Machine-learning estimates, not calculations

tetragonal ZrS(001) with a tetragonal MoO₂(100) overlayer was studied in ML-predicted r²SCAN+rVV10, where its interfacial work of separation equals 0.88 J/m^2.

orthorhombic Rb₂P₃(111) with a hexagonal Zr(101̄1) overlayer was studied in ML-predicted r²SCAN+rVV10 (remark: this method failed a lab check: work of separation), where its interfacial work of separation equals 1.98 J/m^2.

Within ML-predicted r²SCAN+rVV10, SiO₂(001) [P4₁2₁2] with a cubic KF(100) overlayer is found to have an interfacial work of separation of 0.74 J/m^2.

Within ML-predicted r²SCAN+rVV10, tetragonal CuMnAs(100) with an orthorhombic Cu₂GeTe₃(010) overlayer is found to have an interfacial work of separation of 1.06 J/m^2.

Within ML-predicted r²SCAN+rVV10, cubic Nb₃Sn(111) with a rhombohedral PdCoO₂(011̄5) overlayer is found to have an interfacial work of separation of 4.17 J/m^2.

Within ML-predicted r²SCAN+rVV10, orthorhombic ZrO₂(110) with an orthorhombic SrH₂(100) overlayer is found to have an interfacial work of separation of 1.73 J/m^2.

cubic Nb(110) with a tetragonal Hf₂Si(101) overlayer was studied in ML-predicted r²SCAN+rVV10, where its interfacial work of separation equals 3.83 J/m^2.

Pmn21 TaIrTe4(001) on P-3m1 Ag2BaS2(0001) was studied in ML-predicted r²SCAN+rVV10 (remark: this method failed a lab check: work of separation), where its interfacial work of separation equals 0.54 J/m^2.

I4/mcm Nb5Si3(100) on P-31m Ta2N(10-10) was studied in ML-predicted r²SCAN+rVV10, where its interfacial work of separation equals 4.32 J/m^2.

Within ML-predicted r²SCAN+rVV10, cubic ZrC(100) with a tetragonal Nb₄N₅(001) overlayer is found to have an interfacial work of separation of 2.38 J/m^2.

Within ML-predicted r²SCAN+rVV10, cubic Na₂Te(111) with an orthorhombic CaBr₂(010) overlayer is found to have an interfacial work of separation of 0.21 J/m^2.

Within ML-predicted r²SCAN+rVV10, rhombohedral KLaTe₂(101̄4) with a tetragonal VNi₃(001) overlayer (remark: this method failed a lab check: work of separation) is found to have an interfacial work of separation of 1.58 J/m^2.

cubic LiZnN(110) with a monoclinic TaSe₃(001) overlayer was studied in ML-predicted r²SCAN+rVV10 (remark: this method failed a lab check: work of separation), where its interfacial work of separation equals 0.96 J/m^2.

C2/c Pd5B2(100) on P21212 Pd7Se4(100) was studied in ML-predicted r²SCAN+rVV10, where its interfacial work of separation equals 2.78 J/m^2.

tetragonal FePd(101) with a tetragonal Mo₅Si₃(101) overlayer was studied in ML-predicted r²SCAN+rVV10, where its interfacial work of separation equals 3.93 J/m^2.

cubic CuBr(110) with an orthorhombic Y₃Ge₄(001) overlayer was studied in ML-predicted r²SCAN+rVV10 (remark: this method failed a lab check: work of separation), where its interfacial work of separation equals 1.32 J/m^2.